Approximate values from a learned model for real and hypothetical materials:

Compound; Symmetry; Case; Functional; Remark; Result
In on CdZnTe2(110); -; -; ML-r2SCAN meta-GGA; -; interfacial energy 0.1 J/m2
Ni(111)/monolayer PtS₂ contact; -; -; ML-r2SCAN+rVV10 with HSE06 band edges; this method failed a lab check; φ_Bn 1.2 eV
P63cm GdInO3(11-20) on Pnnm FeAs2(010); -; -; ML-r2SCAN+rVV10 with HSE06 band edges; 4f levels left out; valence band offset of GdInO₃ with respect to FeAs₂ -2.0 eV
cubic ordered Mg₀.₇₅Cd₀.₂₅Te; P4̄3m, cubic; Li at the Mg position; ML-r2SCAN+rVV10 with HSE06 band edges; further charges may be stable; (−/0) charge transition level above the VBM 0.5 eV
Cd2NiAlTe5; Ima2; -; ML-r2SCAN meta-GGA; -; compression modulus 38 GPa
Ta2GeSi; Amm2; -; ML-r2SCAN meta-GGA; -; unscreened plasma frequency 3.5 eV
SrSiO₃(101̄)/InSe(0001) (P6̄m2); -; -; ML-r2SCAN+rVV10 with HSE06 band edges; -; valence band offset of SrSiO₃ with respect to InSe -2.6 eV
non-crystalline MgInGeOx (Mg:In:Ge = 52:41:7); -; -; ML-r2SCAN meta-GGA; a learned potential made the glass; static relative permittivity ε_r 13